Calculated results with some random noise added

* ferroelectric orthorhombic HfO2, nearest-neighbor pair of a vacancy on the hafnium site and silicon substituting for hafnium: approximate HSE06 (remark: the host may rearrange around Si_Hf–v_Hf(-2); Si_Hf–v_Hf(-4) may not be converged) -2/-4 level relative to the VBM 2.08 eV